# Learned estimates of DFT results for materials that may not exist

According to ML-r2SCAN+rVV10, amorphous Hf65Si31Sr4 oxide (remark: a learned potential made the glass) has a ΔE<sub>f</sub> of -3.47 eV/atom. According to ML-r2SCAN+rVV10, the neutral Te vacancy (V<sub>Te</sub>) in Ga<sub>2</sub>SiTe (I-42d) (Te-rich) has an energy of formation of 3.45 eV. According to ML-r²SCAN, Sc<sub>5</sub>Fe<sub>2</sub>TeAs<sub>7</sub> (P-1) has a predicted VBM–CBM gap of 0.00 eV. According to ML-r²SCAN, Bi3SiO (Cmcm) has a ħω_p of 4.63 eV. At the ML-r2SCAN+rVV10 level, the orthorhombic Nb<sub>3</sub>B<sub>4</sub> (001)/trigonal BaMg<sub>2</sub>P<sub>2</sub> (10-11) interface (remark: this method failed a lab check) shows a work of separation W<sub>sep</sub> of 1.61 J/m^2. At the ML-r²SCAN level, Na<sub>2</sub>NbAsO<sub>6</sub> (Ima2) (temperature: 300) shows a κ<sub>L</sub> (avg., isotopically pure, 300 K, r2SCAN-BTE) of 2.51 W/(m·K). At the ML model of a dielectric-dependent hybrid + spin-orbit coupling level, a BaHf<sub>0.25</sub>Sn<sub>0.75</sub>O<sub>3</sub>/La<sub>0.5</sub>Bi<sub>0.5</sub>YO<sub>3</sub> heterostructure, coherently strained to (001)-oriented PrScO<sub>3</sub> (remark: this method failed a lab check) shows a CBO (La<sub>0.5</sub>Bi<sub>0.5</sub>YO<sub>3</sub> relative to BaHf<sub>0.25</sub>Sn<sub>0.75</sub>O<sub>3</sub>) of 1.00 eV. At the ML-r²SCAN level, Zn4Se3S (P-43m) shows a hole effective mass m<sub>h</sub>* of 0.70 mₑ. According to ML-r2SCAN+rVV10, Fm-3m HfO2(111) on P312 SrGeTeO6(0001) (remark: this method failed a lab check) has a work of separation W<sub>sep</sub> of 0.31 J/m^2. According to ML-r2SCAN+rVV10, CaMnTiN3 (Pnma) has a ħω_p of 1.46 eV. At the ML-r2SCAN+rVV10 with HSE06 band edges level, an Au (001)/WO<sub>3</sub> (001) (monoclinic tungsten trioxide structure) stack shows a barrier height Φ<sub>Bn</sub> of 0.38 eV. At the ML-r2SCAN+rVV10 with HSE06 band edges level, 1L antimonene on a Mo (111) electrode (remark: this method failed a lab check) shows a barrier height Φ<sub>Bn</sub> of 1.03 eV. At the ML-r2SCAN and r2SCAN+rVV10 level, Ge<sub>2</sub>OTe<sub>3</sub> (P-3c1) shows a low-frequency dielectric constant of 16.9. According to ML-RPBE, the (11-2) surface of Ni2Pd13 (P-1) has a CO adsorption energy (RPBE) of -1.55 eV. According to ML-r²SCAN, Ti<sub>5</sub>Sn<sub>3</sub> on a Ge (001) substrate has an interfacial energy of 0.05 J/m^2. At the ML-r²SCAN level, SrCr<sub>4</sub>Se<sub>7</sub> (P2<sub>1</sub>/c) (remark: without LO-TO splitting) shows a highest Γ-point phonon frequency of 297 1/cm. According to ML-r2SCAN+rVV10, a-Al<sub>53</sub>Ag<sub>47</sub> (at.%) (remark: a learned potential made the glass) has a Young's modulus E of 82 GPa. At the ML-r²SCAN level, CrPt2Co4 (R-3m) shows a compression modulus of 197 GPa. At the ML-HSE06 level, a Ni-on-Mg substitution (Ni<sub>Mg</sub>) in MgSc<sub>2</sub>Se<sub>4</sub> (Pmma) (remark: further charges may be stable) shows a charge-state transition level (0/1−) referenced to the VBM of 1.40 eV. According to ML-r2SCAN+U, MnHfTa<sub>2</sub>O<sub>8</sub>(010) (Cmmm) (from the bulk band edges) has an ionization potential of 6.43 eV. At the ML-r²SCAN level, Ti<sub>4</sub>GaNi<sub>3</sub>(0001) (P6<sub>3</sub>/mmc) shows a r²SCAN adsorption energy of H of -0.94 eV. According to ML-r²SCAN, a-Al<sub>77</sub>Hf<sub>9</sub>P<sub>14</sub> (at.%) (remark: a learned potential made the glass; the modulus is about 15% above a fully relaxed glass's) has a Young's modulus E of 99 GPa. At the ML-r2SCAN with hybrid band edges level, the SiGe<sub>3</sub>–a-Ti<sub>0.5</sub>Zr<sub>0.5</sub>O<sub>1.45</sub>N<sub>0.36</sub> interface (remark: a learned potential made the glass; this method failed a lab check) shows a CBO (Ti<sub>0.5</sub>Zr<sub>0.5</sub>O<sub>1.45</sub>N<sub>0.36</sub> relative to SiGe<sub>3</sub>) of 0.78 eV. According to ML-HSE06, Ti<sub>3</sub>SeO<sub>7</sub> (P3) has a predicted VBM–CBM gap of 2.83 eV. At the ML-r2SCAN+rVV10 level, the tetragonal Ta<sub>4</sub>N<sub>5</sub> (001)/orthorhombic TiP<sub>2</sub>S<sub>6</sub> (110) interface (remark: this method failed a lab check) shows a work of separation W<sub>sep</sub> of 1.04 J/m^2. According to ML-r²SCAN, SrLaCuS3 (Pnma) has a r2SCAN electronic dielectric constant of 6.24. At the ML-r²SCAN level, Ti<sub>3</sub>Ir on an InGaAs<sub>2</sub> (110) substrate shows an interfacial energy of 0.08 J/m^2. At the ML-r2SCAN+rVV10 with HSE06 band edges level, a Si-on-As substitution (Si<sub>As</sub>) in GeAs (C2/m) (in the growth that favours it most) (remark: further charges may be stable) shows a formation energy with the Fermi level at midgap of 0.80 eV. At the ML-r2SCAN with HSE06 band edges level, a Ni-on-Mg substitution (Ni<sub>Mg</sub>) in Mg<sub>2</sub>NF (I4<sub>1</sub>/amd) (in the growth that favours it most) (remark: further charges may be stable) shows a formation energy with the Fermi level at midgap of 1.95 eV. At the ML-r2SCAN and r2SCAN+rVV10 level, Na<sub>2</sub>Mg<sub>5</sub>Al<sub>4</sub>P<sub>8</sub> (Pmc2<sub>1</sub>) shows a low-frequency dielectric constant of 12.7. At the ML-r²SCAN level, CaUO<sub>2</sub>(10-14) (R-3m) shows a work function Φ of 2.20 eV. According to an ML model of a dielectric-dependent hybrid + spin-orbit coupling, a β-Al<sub>1.5</sub>In<sub>0.5</sub>O<sub>3</sub>/β-Al<sub>1.25</sub>In<sub>0.5</sub>Ga<sub>0.25</sub>O<sub>3</sub> heterostructure, coherently strained to (010)-oriented β-Al<sub>1.5</sub>Ga<sub>0.5</sub>O<sub>3</sub> (remark: this method failed a lab check) has a CBO (β-Al<sub>1.25</sub>In<sub>0.5</sub>Ga<sub>0.25</sub>O<sub>3</sub> relative to β-Al<sub>1.5</sub>In<sub>0.5</sub>O<sub>3</sub>) of -0.46 eV.